Estimated by a model fitted to DFT

[ML-HSE06] B1 MgO, Nb replacing a Mg atom paired with Sc replacing a Mg atom: binding energy (attraction positive) for Nb_Mg(0) + Sc_Mg(+1) → Nb_Mg–Sc_Mg(+1) = 0.22 eV
[ML-estimated HSE06] zircon, ZrSiO4, N at an interstitial site with one Be atom in place of a host Zr atom as its nearest neighbour (remark: shallow levels aren't counted): transition level above valence band (+1/0) = 1.83 eV
[ML-predicted HSE06] θ-Al2O3 [C2/m], aluminum on the oxygen site next to a carbon atom occupying an oxygen site (remark: shallow levels aren't counted): thermodynamic charge transition level (0/-1) from the valence band = 4.79 eV
[surrogate HSE06] α-Ge, C substituting for Ge paired with Cu substituting for Ge: binding energy (positive if they attract) (C_Ge(0) + Cu_Ge(-3) → C_Ge–Cu_Ge(-3)) = 0.3 eV
[ML-HSE06] bixbyite In2O3, vacancy left by a missing In atom in the first coordination shell of Hf on the In sublattice: binding energy (positive if they attract) (Fermi level at the conduction band's bottom) = 1.51 eV
[ML-predicted hybrid DFT (HSE06)] sinoite (disilicon dinitride oxide), substitutional Ti on the Si site adjacent to interstitial vanadium: complex binding energy (isolated defects minus complex) for neutral defects = 1.75 eV
[ML-predicted HSE06] monoclinic ZrO2, P_O-Y_Zr complex (remark: shallow levels aren't counted): thermodynamic charge transition level (+4/+2) from the valence band = 2.4 eV
[ML-HSE06] beta-Si3N4, B in place of one Si atom next to Ta in place of one Si atom (remark: shallow levels aren't counted): transition level above valence band (+1/0) = 0.23 eV
[ML-predicted HSE06] cuprite Cu2O, first-neighbour pair formed by Mg occupying one Cu site and a single C atom replacing O (remark: shallow levels aren't counted): +1/0 level relative to the VBM = 0.18 eV
[ML-r2SCAN] zinc-blende ZnS, interstitial Pd atom carrying total charge +1: migration energy = 0.38 eV
[ML-HSE06] zinc-blende AlAs [F-43m], substitutional In on the Al sublattice paired with P at an Al site (remark: shallow levels aren't counted): +1/0 level, VBM-referenced = 1.21 eV
[surrogate HSE06] silicon, Ge substituting for Si and the Sc_Si substitutional defect on neighbouring sites (remark: shallow levels aren't counted): 0/-1 level relative to the VBM = 0.32 eV
[ML-predicted HSE06] GaN, Ni(i), q = +1, wurtzite: activation energy for migration = 0.79 eV
[ML-HSE06] ZnTe [F-43m], Li_Zn substitutional defect immediately neighbouring one Cl atom in an interstitial position: binding energy (Fermi level at mid-gap) = -0.1 eV
[surrogate HSE06] HfO2 [Pca21], complex of substitutional Sc on the Hf site and K at an interstitial site at nearest-neighbour separation (remark: shallow levels aren't counted): ε(0/-2) − E_V = 5.83 eV
[ML-estimated HSE06] rhombohedral LaAlO3, Ag-on-La substitution with Ga substituting for O as its nearest neighbour: pair binding energy at total charge -2 = 1.2 eV
[estimated HSE06] wurtzite ZnO, F substituting for O in the first coordination shell of a single C interstitial: binding energy for F_O(+1) + C_i(0) → F_O–C_i(+1) = 0.3 eV
[surrogate HSE06] 4H-SiC, F_i defect adjacent to a single Zn atom replacing C: binding energy in the neutral charge state = 2.61 eV
[surrogate HSE06] BN [F-43m], 1NN complex of Na on the B sublattice with interstitial H: binding energy of the neutral pair = 5.63 eV
[ML-HSE06] InGaZnO4 [P2/m], Li on Zn's site next to S on O's site, an ordered alloy (remark: shallow levels aren't counted): transition level above valence band (+1/-1) = 1.69 eV
[ML-predicted r2SCAN] YF3 [Pnma], Ge atom at an interstitial site in charge state 0, orthorhombic: energy barrier for diffusion (excluding formation) = 0.66 eV
[surrogate HSE06] CuAu-I ordered InGaAs2 [P-4m2], La_In-Si_In complex, an ordered alloy: complex binding energy with E_F at mid-gap = 0.12 eV
[ML-HSE06] zinc-blende GaP, As interstitial in the -1 charge state: migration barrier = 0.89 eV
[estimated HSE06] Hf0.5Zr0.5O2 in hafnia's polar orthorhombic form, with Hf and Zr in alternate (001) planes, 1NN complex of Co at an interstitial site with one Mn atom in place of a host Zr atom (remark: shallow levels aren't counted): ε(0/-1) − E_V = 3.22 eV